{"formula": "Ca6SnO8", "sg": "Cmmm, orthorhombic", "xc": "ML-HSE06", "density [g/cm³]": 3.7}
{"formula": "CaMg7B16", "sg": "P6/mmm, hexagonal", "xc": "ML-r²SCAN", "density [g/cm³]": 2.7}